Machine-learning estimates, not calculations

With ML-r²SCAN+rVV10, we obtain for rhombohedral B6O(10-11) on monoclinic ZnSiO3(100) an ideal work of separation (W_sep) of 2.56 J m⁻².